Properties predicted by machine learning for known or invented materials.

When rhombohedral CdCN$_2$ (11$\bar{2}$0)/cubic PbTe (111) is calculated with ML-r²SCAN+rVV10 (remark: this method failed a lab check), the work of separation is 0.57 J/m².
We ran ML-r²SCAN+rVV10 on Fm-3m Ca(100) on Immm K2PtS2(011), fit 2 (remark: this method failed a lab check) and found that its work of separation is 0.63 J/m².
We ran ML-r²SCAN+rVV10 on Fm-3m BaO(100) on P-1 In4Sn3O12(001) (remark: this method failed a lab check) and found that its work of separation is 1.30 J/m².
When SiO$_2$ (100) (I$\bar{4}$2d)/monoclinic NiPS$_3$ (001) is calculated with ML-r²SCAN+rVV10 (remark: this method failed a lab check), the work of separation is 0.46 J/m².
We ran ML-r²SCAN+rVV10 on F-43m CdSe(100) on P-31m Ta2N(10-10) (remark: this method failed a lab check) and found that its work of separation is 2.28 J/m².
We ran ML-r²SCAN+rVV10 on cubic VN (100)/orthorhombic BaSiO$_3$ (001) (remark: this method failed a lab check) and found that its work of separation is 0.78 J/m².
We ran ML-r²SCAN+rVV10 on orthorhombic AlO$_2$H (100)/monoclinic BiVO$_4$ (110), lattice match 3 (remark: this method failed a lab check) and found that its work of separation is 0.54 J/m².
We ran ML-r²SCAN+rVV10 on orthorhombic PbZrO$_3$ (011)/orthorhombic LiB$_3$O$_5$ (210) (remark: this method failed a lab check) and found that its work of separation is 1.13 J/m².
We ran ML-r²SCAN+rVV10 on trigonal MgAl$_2$C$_2$ (10$\bar{1}$1)/antifluorite Mg$_2$Si (110), lattice match 3 (remark: this method failed a lab check) and found that its work of separation is 0.96 J/m².
We ran ML-r²SCAN+rVV10 on MAX-phase V$_2$GaC (0001)/cubic BaNbO$_3$ (110) (remark: this method failed a lab check) and found that its work of separation is 2.62 J/m².
When tetragonal TaO$_2$ (100)/monoclinic ScNbO$_4$ (010) is calculated with ML-r²SCAN+rVV10 (remark: this method failed a lab check), the work of separation is 1.44 J/m².
We ran ML-r²SCAN+rVV10 on tetragonal LiOH (001)/TiSi$_2$ (021) (Cmcm), lattice match 3 (remark: this method failed a lab check) and found that its work of separation is 0.27 J/m².
We ran ML-r²SCAN+rVV10 on tetragonal CuAlSe$_2$ (110)/cubic In$_2$O$_3$ (100), lattice match 2 (remark: this method failed a lab check) and found that its work of separation is 1.47 J/m².
We ran ML-r²SCAN+rVV10 on cubic NaCl (100)/hexagonal GaN (11$\bar{2}$0) (remark: this method failed a lab check) and found that its work of separation is 0.81 J/m².
We ran ML-r²SCAN+rVV10 on orthorhombic RbO (011)/tetragonal ThOS (001) (remark: this method failed a lab check) and found that its work of separation is 0.35 J/m².
We ran ML-r²SCAN+rVV10 on β-W (111)/antifluorite Mg$_2$Si (110) (remark: this method failed a lab check) and found that its work of separation is 3.34 J/m².